Within ML-r2SCAN+rVV10, monoclinic Ba2 Mg3 Ti1 [P2₁/c] is found to have an estimated band gap of 0.00 eV.